Calculated results with some random noise added

| Formula | System | Theory | Remark | Binding energy for all-neutral constituents [eV] |
|---|---|---|---|---|
| ferroelectric orthorhombic HfO2 | F_O-V_Hf pair | approximate HSE06 | the host may rearrange around F_O–v_Hf(0); F_O–v_Hf can rearrange into a lower defect; v_Hf(0) can rearrange into a lower defect; the host may rearrange around v_Hf(0); v_Hf can rearrange into a lower defect | 4.82 |